{"formula": "Pt3Sn(111)/BN(0001) (layered boron nitride structure) stack", "xc": "ML-r2SCAN+rVV10 with HSE06 band edges", "electron barrier [eV]": 3.77}